Compound, Space group, Case, Functional, Remark, Result
ErHfSn, I4/mmm, -, ML-DFT-r2SCAN, -, incompressibility 82 GPa
tetragonal Ba5YVSi2, P4/nmm, "single V ↔ Si site swap, charge: 0", ML-DFT-r2SCAN, -, energy cost of swapping two nearby atoms 1.55 eV
"amorphous germanium-nitrogen-oxygen-hydrogen (64 at.% Ge, 19 at.% N, 5 at.% O and 12 at.% H, 2.303 g/cc)", -, -, ML-DFT-r2SCAN, a learned potential made the glass, static k value 17.9
monoclinic Rb2ScHfO3N, P2_1/m, -, ML-r²SCAN+rVV10, -, G 59 GPa
hexagonal CsNdS2(0001) surface, P6_3/mmc, -, ML-r²SCAN+rVV10, 4f levels left out, ionization potential (IP) 2.11 eV
CaAl2TiO6, C2/c, at 300 K, ML-DFT-r2SCAN, -, isotopically pure lattice thermal conductivity 5.6 W/m·K
Hf3CdFe4Rh8, Cmcm, -, ML-DFT-r2SCAN, -, incompressibility 198 GPa
triclinic La6Gd4Mg4Ge3O25, P1, -, ML-DFT-r2SCAN, -, ε(0) 23.5